compound  symmetry  system  method  remark  result
GdNi₂PtO₆  No. 14  -  ML-r²SCAN  -  estimated band gap 0.00 eV
C₁₃H₁₃Y₅O  No. 2  -  ML-r2SCAN+rVV10  -  hole mass 2.68 m_e
Th₃SbN  No. 63  neutral vacant nitrogen site (Va(N)), N-rich  ML-r²SCAN  -  formation energy 3.95 eV
Bi(0001)/ScPO₄(100) stack  -  -  ML-r2SCAN+rVV10 with HSE06 band edges  -  electron barrier 1.91 eV
Sr₂Bi₂O₅  No. 14  strontium vacancy hopping, ion charge: 2, path: the easiest  ML-r2SCAN on a learned potential's paths  -  migration barrier 1.19 eV
KCdAuS₂  No. 13  -  ML-r2SCAN+rVV10  -  bulk modulus 26.6 GPa
Rh  Fm-3m  dilute Ta solute  ML-r²SCAN  -  heat of solution from its element -2.29 eV
BaYGe₂  No. 14  (111̄) surface plane  ML-r²SCAN  -  work function 2.70 eV
β-Al0.75In0.5Ga0.75O3/β-Al1.25Ga0.75O3 on β-Al1.25Ga0.75O3(010)  -  -  an ML model of a dielectric-dependent hybrid with spin–orbit coupling  this method failed a lab check  electron barrier from the first layer into the second 1.57 eV
CaTb₂Sc₂Ti₂O₁₁  No. 42  -  ML-r²SCAN  -  mean linear thermal expansion at 300 K 9.1 ppm/K
LuZr₂ScGaGe  No. 194  -  ML-PBEsol with spin–orbit coupling  -  resistivity at 300 K 83 μΩ cm
interface of La₀.₅Y₀.₅InO₃ with LaSc₀.₂₅Y₀.₇₅O₃ on YInO₃(001)  -  -  an ML model of a dielectric-dependent hybrid with spin–orbit coupling  this method failed a lab check  hole barrier from the first layer into the second 0.16 eV
amorphous Y29P5S66  -  -  ML-r2SCAN with HSE06's shift  a learned potential made the glass; this method failed a lab check  estimated Tauc gap 2.99 eV
SrNiAl₃  No. 107  -  ML-r²SCAN  -  plasma frequency 5.22 eV
Ti₂Sb₃PS₁₂  No. 2  -  ML-r2SCAN and r2SCAN+rVV10  -  electronic permittivity 8.2
FeIn3  P-1  -  ML-r²SCAN  -  estimated band gap 0.00 eV
Nb3Se5Cl7  P21/m  -  ML-HSE  -  estimated band gap 1.86 eV
HfGa₂/Si(110) Schottky contact  -  -  ML-r2SCAN with HSE06 band edges  this method failed a lab check  electron barrier 0.36 eV
ScSb  No. 186  -  ML-G0W0 with spin-orbit coupling  -  estimated band gap 0.92 eV
interface of β-Al₀.₇₅Ga₁.₂₅O₃ with β-Al₁.₅Ga₀.₅O₃ on β-Ga₂O₃(010)  -  -  an ML model of a dielectric-dependent hybrid with spin–orbit coupling  this method failed a lab check  hole barrier from the first layer into the second 0.15 eV
C₇H₁₆F₃NO₃S  No. 2  -  ML-r²SCAN  -  mean lattice thermal conductivity with one isotope of each element at 300 K by the Boltzmann equation in r2SCAN 1.22 W/(m K)
ScRu₂Sn  No. 123  -  ML-r²SCAN  -  plasma frequency 4.79 eV
interface of GaAs with Si on GaAs(001)  -  -  ML-HSE06 with spin–orbit coupling  this method failed a lab check  electron barrier from the first layer into the second -0.62 eV
Mg₆Ti₉Ir₃Pd₂  No. 47  -  ML-r²SCAN  -  formation energy -0.44 eV per atom